Formula  Method  Remark  Result
GaSb0.5625As0.4375/In0.1875Al0.8125As0.5Sb0.5 heterostructure, pseudomorphic on InP(001)  ML-HSE06+SOC  this method failed a lab check  valence band offset (GaAs0.4375Sb0.5625 relative to In0.1875Al0.8125As0.5Sb0.5) 0.4 eV
Si0.0625Ge0.875Sn0.0625/Sn0.0625Si0.9375 heterostructure, pseudomorphic on Si(001)  ML-HSE06+SOC  this method failed a lab check  valence band offset (Si0.0625Ge0.875Sn0.0625 relative to Si0.9375Sn0.0625) 0.9 eV
In0.3125Al0.6875As0.9375P0.0625/In0.5625Al0.25Ga0.1875As on In0.375Al0.625As(001)  ML-HSE06+SOC  this method failed a lab check  valence band offset (In0.3125Al0.6875As0.9375P0.0625 relative to In0.5625Al0.25Ga0.1875As) -0.3 eV
ZnTe/Ge heterostructure, pseudomorphic on Zn0.4375Cd0.5625Se(001)  ML-HSE06+SOC  this method failed a lab check  valence band offset (ZnTe relative to Ge) -0.6 eV
Hg0.4375Zn0.5625S0.5Se0.5/Al0.875In0.125As heterostructure, pseudomorphic on GaAs(001)  ML-HSE06+SOC  this method failed a lab check  valence band offset (Hg0.4375Zn0.5625S0.5Se0.5 relative to In0.125Al0.875As) -0.4 eV
GaAs/GaAs0.875P0.125 on GaAs0.9375Sb0.0625(001)  ML-HSE06+SOC  this method failed a lab check  valence band offset (GaAs relative to GaAs0.875P0.125) 0.0 eV
In0.25Al0.125Ga0.625As/AlP0.0625As0.9375 heterostructure, pseudomorphic on Si0.875Ge0.125(001)  ML-HSE06+SOC  this method failed a lab check  valence band offset (In0.25Al0.125Ga0.625As relative to AlAs0.9375P0.0625) 0.6 eV
In0.875Al0.125As/Al0.8125Ga0.1875As0.4375Sb0.5625 on InP(001)  ML-HSE06+SOC  this method failed a lab check  valence band offset (In0.875Al0.125As relative to Al0.8125Ga0.1875As0.4375Sb0.5625) -0.1 eV
Al0.75Ga0.25As0.5625Sb0.4375/GaSb0.625As0.375 heterostructure, pseudomorphic on InP(001)  ML-HSE06+SOC  this method failed a lab check  valence band offset (Al0.75Ga0.25As0.5625Sb0.4375 relative to GaAs0.375Sb0.625) -0.5 eV
Cd0.625Zn0.375Se/In0.25Al0.75As0.125Sb0.875 heterostructure, pseudomorphic on GaSb(001)  ML-HSE06+SOC  this method failed a lab check  valence band offset (Zn0.375Cd0.625Se relative to In0.25Al0.75As0.125Sb0.875) -1.1 eV
Ge0.875Si0.125/Ge0.40625Si0.59375 heterostructure, pseudomorphic on Si(110)  ML-HSE06+SOC  this method failed a lab check  valence band offset (Si0.125Ge0.875 relative to Si0.59375Ge0.40625) 0.5 eV
In0.1875Ga0.8125As0.25Sb0.75/In0.625Ga0.375As0.8125Sb0.1875 heterostructure, pseudomorphic on InAs0.875P0.125(001)  ML-HSE06+SOC  this method failed a lab check  valence band offset (In0.1875Ga0.8125As0.25Sb0.75 relative to In0.625Ga0.375As0.8125Sb0.1875) 0.3 eV
Ga0.6875In0.3125P/Ge heterostructure, pseudomorphic on GaAs(001)  ML-HSE06+SOC  this method failed a lab check  valence band offset (In0.3125Ga0.6875P relative to Ge) -0.9 eV
In0.25Ga0.75P0.375Sb0.625/In0.75Ga0.25Sb on In0.375Al0.625Sb(001)  ML-HSE06+SOC  this method failed a lab check  valence band offset (In0.25Ga0.75P0.375Sb0.625 relative to In0.75Ga0.25Sb) -0.1 eV
Si0.5625Ge0.34375Sn0.09375/Ge0.5Si0.5 heterostructure, pseudomorphic on Si(110)  ML-HSE06+SOC  this method failed a lab check  valence band offset (Si0.5625Ge0.34375Sn0.09375 relative to Si0.5Ge0.5) 0.2 eV
AlAs0.8125Sb0.1875/In0.4375Al0.5625As0.25P0.75 on In0.3125Ga0.6875As(001)  ML-HSE06+SOC  this method failed a lab check  valence band offset (AlAs0.8125Sb0.1875 relative to In0.4375Al0.5625As0.25P0.75) 0.3 eV
GaP0.75As0.25/Al0.0625Ga0.9375As0.75Sb0.25 heterostructure, pseudomorphic on InP(001)  ML-HSE06+SOC  this method failed a lab check  valence band offset (GaAs0.25P0.75 relative to Al0.0625Ga0.9375As0.75Sb0.25) -0.2 eV
GaP0.375As0.625/In0.0625Al0.9375As0.0625P0.9375 heterostructure, pseudomorphic on GaP(001)  ML-HSE06+SOC  this method failed a lab check  valence band offset (GaAs0.625P0.375 relative to In0.0625Al0.9375As0.0625P0.9375) 0.9 eV
Ga0.6875In0.3125As/GaP0.375As0.625 heterostructure, pseudomorphic on InP(110)  ML-HSE06+SOC  this method failed a lab check  valence band offset (In0.3125Ga0.6875As relative to GaAs0.625P0.375) 0.0 eV
GaAs0.625Sb0.375/InP on InP(001)  ML-HSE06+SOC  this method failed a lab check  valence band offset (GaAs0.625Sb0.375 relative to InP) 0.8 eV
AlSb/Ga0.5In0.5As heterostructure, pseudomorphic on In0.875Ga0.125As(001)  ML-HSE06+SOC  this method failed a lab check  valence band offset (AlSb relative to In0.5Ga0.5As) 0.2 eV
InAs/Al0.5Ga0.5As0.75Sb0.25 heterostructure, pseudomorphic on GaAs(110)  ML-HSE06+SOC  this method failed a lab check  valence band offset (InAs relative to Al0.5Ga0.5As0.75Sb0.25) 0.2 eV
Hg0.5Zn0.5S0.3125Te0.6875/AlSb0.5625As0.4375 heterostructure, pseudomorphic on InP(001)  ML-HSE06+SOC  this method failed a lab check  valence band offset (Hg0.5Zn0.5S0.3125Te0.6875 relative to AlAs0.4375Sb0.5625) 0.0 eV
In0.6875Al0.125Ga0.1875As/AlAs0.4375Sb0.5625 on GaSb(001)  ML-HSE06+SOC  this method failed a lab check  valence band offset (In0.6875Al0.125Ga0.1875As relative to AlAs0.4375Sb0.5625) 0.0 eV
Si0.40625Ge0.59375/Si0.5Ge0.5 on Si0.875Sn0.125(110)  ML-HSE06+SOC  this method failed a lab check  valence band offset (Si0.40625Ge0.59375 relative to Si0.5Ge0.5) 0.1 eV
CdS0.1875Se0.8125/InP on GaSb(110)  ML-HSE06+SOC  this method failed a lab check  valence band offset (CdS0.1875Se0.8125 relative to InP) -0.6 eV
Hg0.5625Zn0.4375S0.9375Te0.0625/In0.0625Al0.5625Ga0.375As0.375Sb0.625 heterostructure, pseudomorphic on GaAs(001)  ML-HSE06+SOC  this method failed a lab check  valence band offset (Hg0.5625Zn0.4375S0.9375Te0.0625 relative to In0.0625Al0.5625Ga0.375As0.375Sb0.625) -1.3 eV
Ga0.5In0.5P/Hg0.125Zn0.875S0.125Se0.875 heterostructure, pseudomorphic on AlAs0.875Sb0.125(001)  ML-HSE06+SOC  this method failed a lab check  valence band offset (In0.5Ga0.5P relative to Hg0.125Zn0.875S0.125Se0.875) 0.3 eV
In0.4375Ga0.5625As/In0.5625Al0.375Ga0.0625P on GaAs(001)  ML-HSE06+SOC  this method failed a lab check  valence band offset (In0.4375Ga0.5625As relative to In0.5625Al0.375Ga0.0625P) 0.8 eV
Sn0.03125Ge0.96875/Al0.25In0.75As heterostructure, pseudomorphic on Ge(110)  ML-HSE06+SOC  this method failed a lab check  valence band offset (Ge0.96875Sn0.03125 relative to In0.75Al0.25As) 0.5 eV
In0.625Ga0.375As0.5Sb0.5/Al0.75In0.25Sb heterostructure, pseudomorphic on InP0.75Sb0.25(001)  ML-HSE06+SOC  this method failed a lab check  valence band offset (In0.625Ga0.375As0.5Sb0.5 relative to In0.25Al0.75Sb) 0.0 eV
Ga0.375In0.625As/Al0.125In0.875As heterostructure, pseudomorphic on InP(001)  ML-HSE06+SOC  this method failed a lab check  valence band offset (In0.625Ga0.375As relative to In0.875Al0.125As) 0.0 eV